Machine-learning estimates for real and hypothetical materials (not calculations).

Task: estimate the ML-r2SCAN shifted to the HSE06 gap result for Bi2F5In3O5 (P-1).
Answer: Abbe number 28.8

Task: estimate the ML-r2SCAN+rVV10 shifted to the HSE06 gap result for C24H34Ga2O2Ti2 (P-1).
Answer: birefringence at long wavelengths 0.142